We used a machine-learned model to estimate what the named method would give for every value below; these are not calculations or measurements. Some random noise has been added.

Going by ML-r2SCAN, the relaxed work of separation (impurity left on the energetically preferred surface) for the Al(001)/corundum-type Al2O3(0001) stack with B at a coverage of 0.83 ML between the layers (remark: not checked against measurements) should be about 0.6 J/m2.
For a layer of Cu(111) on a substrate of LiNbO3(11-20) (lithium niobate structure) with Cr at 0.40 monolayer coverage sandwiched between them (remark: not checked against measurements), the relaxed adhesion energy (work per area to split the interface, minimized over which surface keeps the impurity) expected from ML-r2SCAN is about 1.4 J/m².
The ML-r2SCAN+rVV10 functional places the interfacial work of separation (both surfaces relaxed, impurity retained by the one that binds it more strongly) for the Cr(110)/Ta2C(0001) (anti-CdI2 structure) interface after the addition of Ti at 10.9 atoms per nm² (remark: this method has passed no lab check, and failed one on pairs that react) at about 4.31 J/m2.
Based on ML-r2SCAN, the best-site segregation energy for one P atom in place of a host Si atom at the boundary between Si(001) and a film of amorphous Zr0.6Tm0.4O1.54N0.17 (remark: an idealized interface; a learned potential made the glass) is estimated at -1.1 eV.
Result for the Pd_i defect at the interface that SiGe(110) forms with TaB (relaxed from COD 2310099) (remark: an idealized interface), ML-r2SCAN level, interface segregation energy (lowest-energy interface site minus semiconductor bulk site): -1.5 eV.
